cubic strontium oxide (100) contacted by cubic Sr₃SnO(111), coincidence cell 2 | ML-r2SCAN+rVV10 with HSE06 band edges (remark: this method failed a lab check) | Schottky barrier Φn 1.36 eV
ZnGa3GeP5 (C2221), Fe on Ga's site | ML-r2SCAN+rVV10 with HSE06 band edges (remark: further charges may be stable) | charge-state transition level (0/-1) referenced to the VBM 0.76 eV
amorphous Si59Ta34Mg7 oxide | ML-r2SCAN meta-GGA (remark: a learned potential made the glass) | predicted E_gap (incl. tail states) 3.86 eV
orthorhombic Rb₇SrIn₁₁Ag (Cmcm, orthorhombic), temperature: 300 | ML-r2SCAN meta-GGA | isotope-pure κph at room temperature, averaged over directions (BTE, r2SCAN) 0.38 W m⁻¹ K⁻¹
interface of germanium with Si₀.₀₉₃₇₅Ge₀.₈₇₅Sn₀.₀₃₁₂₅ (substrate: Si₀.₂₅Ge₀.₇₅(001)) | ML-HSE06 + SOC (remark: this method failed a lab check) | VBO (Ge relative to Si₀.₀₉₃₇₅Ge₀.₈₇₅Sn₀.₀₃₁₂₅) 0.02 eV
NiIn4C2 (P21) | ML-r2SCAN, quasi-harmonic to first order | r2SCAN-calculated average linear thermal expansivity at room temperature 13.4 ×10⁻⁶ K⁻¹
orthorhombic CeClF₃ (Pnma, orthorhombic) | ML-r2SCAN meta-GGA | hole effective mass mp* 3.10 mₑ
indium phosphide (100)/Nb₃Os interface | ML-r2SCAN with HSE06 band edges (remark: this method failed a lab check) | Schottky barrier Φn 0.34 eV
monoclinic TaOP (P2₁/c, monoclinic), P-on-O antisite defect (P_{O}), in the growth limit that most favours this defect | ML-r2SCAN with HSE06 band edges (remark: further charges may be stable) | formation energy with the Fermi level at midgap 2.67 eV
interface of Al₀.₃₇₅Ga₀.₆₂₅As₀.₃₁₂₅P₀.₃₇₅Sb₀.₃₁₂₅ with magnesium sulfide (substrate: GaAs(001)) | ML-HSE06 + SOC (remark: this method failed a lab check) | CBO (MgS relative to Al₀.₃₇₅Ga₀.₆₂₅As₀.₃₁₂₅P₀.₃₇₅Sb₀.₃₁₂₅) 0.16 eV
tetragonal Ca₂Pt₃AuSb₄ (P4̄m2, tetragonal) | ML-r2SCAN+rVV10 | intraband plasma frequency 4.13 eV
rhombohedral LISe (R3̄m, rhombohedral), temperature: 300 | ML-r2SCAN+rVV10 | isotope-pure κph at room temperature, averaged over directions (BTE, r2SCAN) 1.91 W m⁻¹ K⁻¹